Machine-learning estimates, not calculations

hexagonal Pm(0001)/rhombohedral Ga2O3(01-12) interface by surrogate r2SCAN+rVV10 (remark: this method failed a lab check: work of separation) -> work per unit area to separate the interface into two free surfaces 2.4 J/m^2